Neural-network predictions (not calculations):

When hexagonal close-packed Lu(0001) deposited on hexagonal Pt2Ge(10-10), coincidence cell 4 is calculated with ML-r2SCAN+rVV10 (remark: this method failed a lab check), the work of separation is 4.73 J/m².
When cubic HfO2(110) deposited on orthorhombic BeSiN2(010) is calculated with ML-r2SCAN+rVV10 (remark: this method failed a lab check), the work of separation is 2.22 J/m².
When P63/mmc Os(0001) on Pnma Sb2Se3(100) is calculated with ML-r2SCAN+rVV10 (remark: this method failed a lab check), the work of separation is 2.09 J/m².
We ran ML-r2SCAN+rVV10 on C2/m HgCdO2(100) on P-4m2 InGaSb2(112) [zincblende (110)], fit 2 (remark: this method failed a lab check) and found that its work of separation is 0.82 J/m².
When hexagonal YB2(11-20) deposited on orthorhombic LaFeO3(100) is calculated with ML-r2SCAN+rVV10 (remark: this method failed a lab check), the work of separation is 2.54 J/m².
We ran ML-r2SCAN+rVV10 on hexagonal Ru7B3(11-20) deposited on cubic Ge(110), coincidence cell 2 (remark: this method failed a lab check) and found that its work of separation is 3.50 J/m².
When tetragonal KN3(001) deposited on cubic RuS2(100) is calculated with ML-r2SCAN+rVV10 (remark: this method failed a lab check), the work of separation is 0.69 J/m².
When orthorhombic Mo2C(111) deposited on hexagonal ZrNi3(10-10) is calculated with ML-r2SCAN+rVV10 (remark: this method failed a lab check), the work of separation is 4.73 J/m².